* K₂NaGaO₃ in Cmme: ML-r2SCAN static k value 9.2
* Ni₂ZnSiTe₂S₂ in C2: ML-r2SCANh static k value 13.1
* Cs₄Ag₄Se₃S in P-1: ML-r2SCAN static k value 9.2
* W₄PCl₁₁ in P1: ML-r2SCAN+U+rVV10 and HSE06 static k value 5.64
* CaMg₃Be₅Bi₂P₄ in R3m: ML-HSEsol static k value 16.4
* Ba3In2PbF14 in P4/nmm: ML-r2SCAN static k value 13.3
* Cs₃Li₂Cu₃Ti₄O₁₂ in C2/m: ML-r2SCAN+U static k value 17.4
* Sr₃Zn₃Ga₂O₈F₂ in F-43m: ML-r2SCAN static k value 12.4
* CuZn₂AlS₄ in I-42m: ML-r2SCAN static k value 8.3
* K₂Zn₄Mn₂Si₄Se₁₅ in Imm2: ML-r2SCAN+U and HSE06 static k value 8.9
* GaFeO₃ in P2/m: ML-r2SCAN+U, with HSE06's ε∞ static k value 14.3
* K₂LiInP₂ in Ibam: ML-r2SCAN and r2SCAN+rVV10 static k value 11.3
* Zn₄CdCu₂SiTe₄O₄ in P2₁/c: ML-r2SCAN static k value 12.9
* Li₂AlGaTe₄ in Pmn2₁: ML-r2SCANh static k value 8.1
* SrCaW2O8 in I-4: ML-r2SCAN static k value 10.2
* Bi₄RuNb₁₁O₃₆ in P-1: ML-r2SCAN static k value 71
* Sr₇Sn₈Ge₃Se₁₈ in Pa-3: ML-r2SCAN and r2SCAN+rVV10 static k value 19.8
* BaSrDy₄O₈ in Pmc2₁: ML-PBE0 static k value 20.0
* Sb₇Te₂₄As₉ in I4/m: ML-r2SCAN and r2SCAN+rVV10 static k value 53.0
* NaZnInS₃ in Pna2₁: ML-r2SCAN static k value 8.1
* Cd7Hg14Te2S26 in P-1: ML-r2SCAN static k value 16.5
* NbON in C2/m: ML-r2SCAN static k value 32.7
* orthorhombic beta-LiAlO₂: ML-HSE06 static k value 6.00
* Na₉Li₃Fe₆(AsO₄)₈ in R3: ML-r2SCAN+U, with HSE06's ε∞ static k value 9.9